Estimated by a model fitted to DFT

When I4/mcm Hf2Si(001) on P42/mnm IrO2(100) is calculated with ML-r2SCAN+rVV10, the work of separation W_sep is 5.93 J m⁻².